Formula  Space group  Theory  Formation energy [eV/atom]
In9Cu8Se3S18  P-3m1  ML-r²SCAN  -0.6
LaZn3Cu  I4mm  ML-r²SCAN  -0.3